SeCl2OF6(1 0 5) surface (I-4m2, tetragonal), from the bulk band edges; ML-HSE06 hybrid DFT; E_vac − E_CBM: 4.9 eV